Surrogate-model predictions for known or invented materials.

Formula  Space group  Theory  Formation energy [eV per atom]
Tb7Zr6Mn2I12Br12  No. 146  ML-r²SCAN+rVV10  -1.5
Hf3TiB2C3  No. 156  ML-DFT-r2SCAN  -1.0